Surrogate-model predictions

Task: estimate the estimated HSE06 result for a single As atom replacing N with a single Cr interstitial as its nearest neighbour in wurtzite GaN (remark: shallow levels aren't counted).
Answer: +3/+2 ionization level above the VBM 0.67 eV

Q: What does estimated HSE06 give for Ga on C's site next to Ti on C's site in 4H-SiC (P63mc)?
A: The energy gain upon Ga_C(+1) + Ti_C(+1) → Ga_C–Ti_C(+2) is 0.86 eV.

Task: estimate the ML-estimated HSE06 result for the S-on-O substitution and a single C atom replacing Hf on neighbouring sites in m-HfO2.
Answer: complex binding energy for total charge -2 2.27 eV

Q: What does ML-estimated HSE06 give for substitutional La on the Ga site paired with Nb on the Ga sublattice at nearest-neighbour distance in beta-Ga2O3 (C2/m)?
A: The binding energy with the Fermi level at the host's own trapped hole's level is -0.07 eV.

Q: What does ML-HSE06 give for a N_O substitution beside As on the O site in θ-Al2O3 (remark: shallow levels aren't counted)?
A: The energy of the +1/0 transition above the valence band top is 2.46 eV.

Q: What does surrogate HSE06 give for B on Si's site next to Pd on Si's site in silicon?
A: The binding energy (positive if they attract) (B_Si(-1) + Pd_Si(0) → B_Si–Pd_Si(-1)) is 0.1 eV.

Q: What does ML-r2SCAN give for the interstitial Si atom [+2] in CaF2 (fluorite-type)?
A: The long-range migration barrier is 1.46 eV.

Q: What does ML-HSE06 give for the nearest-neighbour configuration of Sb on the C sublattice and S at a site normally held by C in C (Fd-3m) (remark: shallow levels aren't counted)?
A: The +1/0 thermodynamic level (from VBM) is 2.75 eV.

Task: estimate the ML-HSE06 result for the C_As-Ni_i complex in zinc-blende GaAs (F-43m).
Answer: binding energy (positive if they attract) (C_As(-1) + Ni_i(+2) → C_As–Ni_i(+1)) 0.75 eV

Q: What does estimated HSE06 give for a nearest-neighbor pair of Si at a Ce site and a P_Ce substitution in ceria (CeO2) (Fm-3m) (remark: shallow levels aren't counted)?
A: The transition level above valence band (+1/-1) is 3.03 eV.

Task: estimate the estimated HSE06 result for N at an interstitial site in the first coordination shell of Si substituting for Zn in ZnTe (F-43m).
Answer: complex binding energy with E_F at mid-gap 1.36 eV

Q: What does ML-predicted HSE06 give for the Ca_Zr-La_Zr complex in Hf0.5Zr0.5O2 in hafnia's polar orthorhombic form, with Hf and Zr in alternate (001) planes?
A: The binding energy with the Fermi level at the conduction band's bottom is -0.26 eV.

Task: estimate the ML-estimated HSE06 result for the Ag_In-Ga_P complex in zinc-blende InP.
Answer: energy released by the reaction Ag_In(-2) + Ga_P(0) → Ag_In–Ga_P(-2) 0.48 eV

Task: estimate the ML-estimated HSE06 result for one Ga atom in place of a host La atom and Cu at an interstitial site on neighbouring sites in hexagonal La2O3.
Answer: complex binding energy for total charge +3 0.72 eV

Task: estimate the estimated HSE06 result for the Ba-on-Mo substitution next to Sc occupying one Mo site in bulk 2H-MoS2 (remark: shallow levels aren't counted).
Answer: ε(-2/-3) − E_V 1.23 eV

Task: estimate the estimated HSE06 result for a nearest-neighbor pair of substitutional Hf on the Si sublattice and Ba substituting for Si in α-quartz SiO2 (remark: shallow levels aren't counted).
Answer: thermodynamic charge transition level (-1/-2) from the valence band 3.64 eV